Approximate values from a learned model for possibly hypothetical materials (not first-principles results)

We ran ML-r²SCAN on Fe59Ni12P29 glass (at.%) (remark: a learned potential made the glass) and found that its mass per unit volume is 6.98 g cm⁻³.